Au3 In1 Te3 Y2 Zr3 (R3̄m, rhombohedral); ML-r²SCAN; estimated band gap 0.00 eV
B4 Sc1 W2 (Immm, orthorhombic), (011) surface plane; ML-r²SCAN; electron work function 3.76 eV
Cd3 Mg4 Te8 Zn1 (I4̄2d, tetragonal), Teᵢ, at the allowed chemical potentials that minimize its formation energy; ML-r2SCAN+rVV10 with HSE06 band edges (remark: further charges may be stable); formation energy ΔE_f with the Fermi level at the center of the bandgap 1.70 eV
In2 Se4 V1 (P3̄m1, trigonal); ML-r2SCAN+rVV10; electron effective mass 0.182 m_e